Surrogate-model predictions

Crystal & Space group & Case & Theory & Result \\
\hline
monoclinic HfO2 & - & substitutional W on the Hf site immediately neighbouring Ta at a site normally held by Hf & ML-estimated HSE06 & binding energy (positive if they attract) (Ta_Hf(+1) + W_Hf(+2) → Ta_Hf–W_Hf(+3)) -0.27 eV \\
α-quartz SiO2 & - & Si_O-O_i pair & ML-predicted HSE06 & neutral binding energy 5.43 eV \\
cubic diamond (C) & - & As on C's site next to interstitial Fe & surrogate HSE06 & energy lowering upon pairing, As_C(+1) + Fe_i(+1) → As_C–Fe_i(+2) -1.1 eV \\
corundum (Al2O3) & - & Mn_i-O_i pair & ML-estimated HSE06 & energy gain upon Mn_i(+1) + O_i(0) → Mn_i–O_i(+1) 1.46 eV \\
bixbyite In2O3 & - & Sn replacing an In atom beside a Ni_In substitution & surrogate HSE06 & energy lowering upon pairing, Ni_In(-1) + Sn_In(+1) → Ni_In–Sn_In(0) 0.36 eV \\
zinc-blende GaP & - & Fe_i interstitial beside boron on the gallium site & surrogate HSE06 & binding energy (positive if they attract) (Fermi level at the conduction band's bottom) 0.19 eV \\
orthorhombic Si2N2O & - & N_O-Y_Si complex & estimated HSE06 & fixed-charge binding energy (q = -2) -1.3 eV \\
diamond cubic Si & Fd-3m & complex of Zr at a Si site and the Si vacancy & surrogate HSE06 & pair binding energy at total charge 0 1.67 eV \\
bulk 2H-WS2 & - & C on W's site next to interstitial H & ML-predicted HSE06 & binding energy of the complex formed via C_W(-1) + H_i(0) → C_W–H_i(-1) 2.91 eV \\
4H-SiC & - & one P atom in place of a host Si atom with a single Co interstitial as its nearest neighbour & ML-estimated HSE06 & reaction energy gain for P_Si(+1) + Co_i(-1) → P_Si–Co_i(0) 0.84 eV \\
ZrSiO4 & I41/amd & 1NN complex of the Br_O substitutional defect with Sc substituting for Zr & estimated HSE06 & stabilization energy of the pair in Br_O(+2) + Sc_Zr(0) → Br_O–Sc_Zr(+2) 0.88 eV \\
wurtzite AlN & - & Ga_Al-Na_i pair & surrogate HSE06 & binding energy (positive if they attract) (Ga_Al(0) + Na_i(-1) → Ga_Al–Na_i(-1)) 0.66 eV \\
cubic Sc2O3 & - & Ni_Sc substitution next to zirconium on the scandium site & estimated HSE06 & binding energy (positive if they attract) (Ni_Sc(0) + Zr_Sc(+1) → Ni_Sc–Zr_Sc(+1)) 0.11 eV \\
tetragonal SrTiO3 & I4/mcm & Li substituting for Sr next to one Mg atom in place of a host Sr atom & surrogate HSE06 & Fermi-level-dependent binding energy at mid-gap -0.04 eV \\
zinc-blende AlAs & - & 1NN complex of the Cl_i defect with the Li interstitial & ML-predicted HSE06 & Fermi-level-dependent binding energy at the conduction band's bottom 0.75 eV \\
molybdenite (MoS2) & P63/mmc & 1NN complex of C substituting for S with a single Y atom replacing Mo & surrogate HSE06 & association energy for C_S(0) + Y_Mo(-1) + h⁺ → C_S–Y_Mo(0) 0.88 eV \\
β-Ga2O3 & - & Li_i defect as a nearest neighbour of interstitial Ni & estimated HSE06 & pair binding energy (Li_i(+1) + Ni_i(+2) → Li_i–Ni_i(+3)) -0.63 eV \\
hafnon (HfSiO4) & - & interstitial Cl next to interstitial Na & ML-estimated HSE06 & binding energy (positive if they attract) (Cl_i(-1) + Na_i(+1) → Cl_i–Na_i(0)) 0.97 eV \\
Cu2O & Pn-3m & Cl in place of one O atom next to a Be_i interstitial & ML-estimated HSE06 & defect-pair binding energy for Cl_O(-1) + Be_i(0) → Cl_O–Be_i(-1) 0.2 eV \\
β-Si3N4 & - & nearest-neighbour configuration of Mg occupying one Si site and La occupying one Si site & surrogate HSE06 & energy released by the reaction La_Si(+1) + Mg_Si(0) → La_Si–Mg_Si(+1) 1.64 eV \\
In0.5Ga0.5As, with In and Ga in alternate (001) planes (the real alloy is mostly random) & - & Y on the Ga sublattice and Si substituting for In on neighbouring sites & ML-estimated HSE06 & binding energy associated with Si_In(+1) + Y_Ga(0) → Si_In–Y_Ga(+1) 0.17 eV \\
bixbyite Y2O3 & - & nearest-neighbour configuration of B occupying one Y site and Zr at a site normally held by Y & ML-predicted HSE06 & stabilization energy of the pair in B_Y(+1) + Zr_Y(+1) → B_Y–Zr_Y(+2) 0.16 eV \\
wurtzite ZnO & P63mc & Sn atom occupying a Zn site next to a Sr_Zn substitution & ML-estimated HSE06 & binding energy of the +2 complex 0.05 eV \\
monoclinic ZrO2 & - & complex of an indium atom occupying a zirconium site and a carbon interstitial & surrogate HSE06 & complex binding energy for total charge -3 -0.16 eV \\